Output of a DFT surrogate for possibly hypothetical materials (not simulated directly).

melt-quenched amorphous Al$_{0.46}$Si$_{0.44}$Ba$_{0.1}$O$_{1.67}$ | an ML model of a learned potential | density (d) 2.81 g/cm^3